Estimated by a model fitted to DFT

## Pm-3m YZn (110) on top of P-1 HfZrO4 (001) [baddeleyite (001)]
ML-r²SCAN+rVV10 results
remark: this method failed a lab check: work of separation
work of separation (WoS): 2.1 J/m²

## Pnma Ba3GeO(010) on F-43m AlP(100)
ML-r²SCAN+rVV10 results
work of separation (WoS): 1.9 J/m²